Properties predicted by machine learning for known or invented materials (not first-principles results):

ML-HSE06 run on Bi6TiO8(VO4)2 (space group #5) finished: reflectance in the transparent region below the gap = 0.146
ML-r2SCAN and r2SCAN+rVV10 run on Mg8S7Se (space group #216) finished: reflectance in the transparent region below the gap = 0.106
ML-r2SCAN and HSE06 run on Ba4Li3FeF16 (space group #140) finished: reflectance in the transparent region below the gap = 0.0554
ML-HSE06 run on SrY2RhO6 (space group P21/c) finished: reflectance in the transparent region below the gap = 0.129
ML-HSE06 run on Ni2ZrO4 (space group #161) finished: reflectance in the transparent region below the gap = 0.132
ML-PBEsol+U run on Ce2Co2O7 (space group Fd-3m) finished: reflectance in the transparent region below the gap = 0.261
ML-r2SCAN run on TlTaF6 (space group P1) finished: reflectance in the transparent region below the gap = 0.0523
ML-HSE06 run on KNaMnSi4O10 (space group #2) finished: reflectance in the transparent region below the gap = 0.0448
ML-HSE06 run on K3GaB4O9 (space group C2/c) finished: reflectance in the transparent region below the gap = 0.0463
ML-r2SCAN and r2SCAN+rVV10 run on CdAsP (space group #7) finished: reflectance in the transparent region below the gap = 0.281
ML-r2SCAN run on ZnGa2Cu2PtS7 (space group #2) finished: reflectance in the transparent region below the gap = 0.250
ML-r2SCAN run on Ba10Si3Ge2S20 (space group P-1) finished: reflectance in the transparent region below the gap = 0.141
ML-r2SCAN run on Sr4SeF6 (space group #19) finished: reflectance in the transparent region below the gap = 0.0605
ML-r2SCAN and r2SCAN+rVV10 run on Cu2Al2Te3Se (space group C2) finished: reflectance in the transparent region below the gap = 0.233
ML-HSE06 run on Nb2Mn2O7 (space group Fd-3m) finished: reflectance in the transparent region below the gap = 0.164
ML-HSE06 run on K2Pt3Cl8 (space group #12) finished: reflectance in the transparent region below the gap = 0.077